R3m BaTiO3(11-20) on I-4 ZnIn2Se4(100) by ML-r2SCAN+rVV10 → shortest distance across 2.2 Å
P63/mmc ZrNi3(10-10) on Pmc21 InGaN2(100) [wurtzite (11-20)] by ML-r2SCAN+rVV10 → shortest distance across 1.9 Å
PtTe₂(0001)/GaP(111)A, coincidence cell 2 by ML-r2SCAN+rVV10 → shortest distance across 2.7 Å
R-3m KLuS2(0001) on P63/mmc K3Sb(0001) by ML-r2SCAN+rVV10 → shortest distance across 3.0 Å
HfS₂(0001)/TiAl(110) by ML-r2SCAN+rVV10 → shortest distance across 2.4 Å
As₂O₅(101)/FeSe₂(001) by ML-r2SCAN+rVV10 → shortest distance across 1.9 Å
Fm-3m MnO(100) on R-3c AlF3(11-20) by ML-r2SCAN+rVV10 → shortest distance across 2.0 Å
LuS(100)/GaAs(110) by ML-r2SCAN+rVV10 → shortest distance across 2.8 Å